Predictions of a model fitted to DFT for materials that may not exist

BaNb4O11 (No. 182); ML-r2SCAN; electron effective mass: 2.8 electron masses
KPdF5 (No. 15); ML-r2SCAN; electron effective mass: 2.19 electron masses